Approximate values from a learned model:

compound, symmetry, case, functional, remark, result
amorphous Si64B29Co7 oxynitride with 72% N, -, -, ML-r²SCAN, a learned potential made the glass, static dielectric constant 7.07
HfSiS(001) [P4/nmm] on a BAs(110) [F-43m] substrate, -, -, ML-r²SCAN+rVV10, this method failed a lab check, work of separation 0.31 J/m²
stack of two CrF₃ monolayers, -, -, ML-r²SCAN+rVV10, this method failed a lab check, work of separation 0.331 J/m²
Ti₃SiC₂ contact on InAs(110), -, -, ML-r²SCAN, -, interface energy -0.73 J/m²
"Hf(0001) [P6₃/mmc] on a Ca₃SiO(100) [Pnma] substrate, lattice match 2", -, -, ML-r²SCAN+rVV10, this method failed a lab check, work of separation 1.34 J/m²
YMn₃Si₂, "P-4m2, no. 115", -, ML-r²SCAN, -, formation energy -0.49 eV/atom
Mg2Cd6CoAgS10, Pc, -, ML-r²SCAN+rVV10, -, mean lattice thermal conductivity with one isotope of each element at 300 K by the Boltzmann equation in r2SCAN 1.88 W/(m K)
Tl(0001) [P6₃/mmc] on a Bi₂Te₂Se(0001) [R-3m] substrate, -, -, ML-r²SCAN+rVV10, this method failed a lab check, work of separation 0.45 J/m²
amorphous Sb85Al8Ti7 oxide, -, -, ML-r²SCAN, a learned potential made the glass, formation energy -1.93 eV/atom
elemental bismuth, "Fd-3m, no. 227", dilute solid solution of silicon, ML-r²SCAN, -, heat of solution from its element 1.15 eV
MgZrN₂, "R-3m, no. 166", Ga_Zr, ML-r²SCAN with HSE06 band edges, further charges may be stable, transition level above valence band (0/-1) 0.08 eV
TlGa3As4, I-42m, interstitial As, ML-r²SCAN with HSE06 band edges, further charges may be stable, transition level above valence band (0/-1) 0.69 eV
LuTaO4, C2/c, -, ML-r²SCAN, without LO-TO splitting, highest zone-center phonon 814 cm-1
NaLaY₆Si₂N₁₀, "C2/c, no. 15", -, ML-r²SCAN, -, bulk modulus 148 GPa
BaB₃N₃F₂, "P-1, no. 2", -, ML-r²SCAN+rVV10, -, electron effective mass 0.79 m_e
"a-B₀.₇₅N₀.₂₅:H (32 at.% H, ρ = 2.363 g/cm³)", -, -, ML-r²SCAN+rVV10, a learned potential made the glass, Young's modulus 312 GPa